crystal  space group  system  theory  remark  result
As8S9(110) surface  P2/c  -  ML-r²SCAN+rVV10  -  ionization potential (IP) 5.92 eV
NiCrTiS4 (nickel chromium titanium sulfide)  P-1  point defect v_Cr, at the defect's most favorable μ limit  ML-r²SCAN+rVV10 with HSE06 band edges  further charges may be stable  defect formation energy E^f for a mid-gap Fermi level 1.54 eV
CaCuP (calcium copper phosphide)  P6_3/mmc  point defect Li_Ca  ML-hybrid DFT (HSE06)  further charges may be stable  transition level ε(0/-) measured from the VBM 0.02 eV
intermetallic Pt2ZnSn  P-6m2  -  ML-DFT (r2SCAN)  -  plasma energy 6.95 eV